# Neural-network predictions for materials that may not exist

1. CoFeRhO4 (space group P4122), neutral Co vacancy, Co-rich: ML-r2SCAN meta-GGA formation energy E_f 2.71 eV
2. GaSb–CdSe₀.₉₃₇₅S₀.₀₆₂₅ heterointerface, coherently strained to (001)-oriented CdS₀.₅₆₂₅Se₀.₄₃₇₅: ML-HSE06 with spin–orbit coupling (remark: this method failed a lab check) valence band step from CdS₀.₀₆₂₅Se₀.₉₃₇₅ to GaSb 1.52 eV
3. Zn₄InBO₇ (space group P3̄), Zn vacancy hopping, ion charge: 2, path: the easiest: ML-HSE06 on a learned potential's paths migration energy 0.86 eV
4. BaGe₂ (space group P3̄m1): ML-optB86b-vdW formation enthalpy -0.57 eV atom⁻¹